Crystal  Symmetry  Method  Estimated band gap [eV]
rubidium potassium palladium oxide Rb2K4Pd3O6  C2221  ML-HSE06  2.89